Values estimated by a neural network for real and hypothetical materials (not calculations):

CdAsO2Cl (space group P21/m)
functional: ML-hybrid DFT (HSE06)
electronic part of the relative permittivity (ε_el): 3.88

K2Hf7Ti2O20 (space group C2/c)
functional: ML-DFT (r2SCAN)
ion-clamped dielectric constant (r²SCAN): 4.10

Lu2Mg2BeHfTi2O12 (space group I41/acd)
functional: ML-DFT (r2SCAN)
ion-clamped dielectric constant (r²SCAN): 4.14

LaAlCO (space group P63mc)
functional: ML-hybrid DFT (HSE06)
electronic part of the relative permittivity (ε_el): 6.98